According to ML-r²SCAN, HfO7PbSi2 (C2, No. 5) has an elastic stiffness constant C12 of 80 GPa.

At the ML-r²SCAN level, UCo6Ge6 (uranium cobalt germanide) (P6/mmm, No. 191) shows a ρλ of 23.4 ×10⁻¹⁶ Ω m².

At the ML-r²SCAN level, the Nb-Zn-Y compound NbZn6Y5 (Immm, No. 71) shows an interband imaginary permittivity ε″ at 1 eV of 23.4.

According to ML-r²SCAN, the Ba-La-Cu compound BaLaCu3 (I4mm, No. 107) has an E_coh per atom of 3.56 eV atom⁻¹.